ML estimates:

| Compound | Space group | Method | Remark | Result |
|---|---|---|---|---|
| Zr9Ta2AsC6S6 | P3m1 | ML-DFT (r2SCAN) | - | G-modulus 68 GPa |
| Ni2Ga3–Ga2AsP(001) interface | - | ML-r2SCAN with HSE06 band edges | this method failed a lab check | barrier height Φ_Bn 1.1 eV |
| HgBeTe2 | I-42d | ML-r2SCAN+rVV10 | - | Tr(κ_L)/3 of the isotopically pure material at 300 K (BTE, r2SCAN functional) 1.7 W/m·K |
| monolayer TiS3 on AuIn2(111) | - | ML-r2SCAN+rVV10 with HSE06 band edges | this method failed a lab check | barrier height Φ_Bn 0.2 eV |
| 1L-GaS/VSe2 | - | ML-r2SCAN+rVV10 | - | W_ad (unrelaxed) 0.3 J/m2 |
| RbGd2CuTe4 | Cmcm | ML-hybrid DFT (HSE06) | - | electronic dielectric constant 7.4 |
| Li3YMg4 | Pnna | ML-DFT (r2SCAN) | - | unscreened plasma frequency 4.0 eV |
| Au2Bi on 3C-SiC(001) | - | ML-r2SCAN with HSE06 band edges | this method failed a lab check | barrier height Φ_Bn 0.4 eV |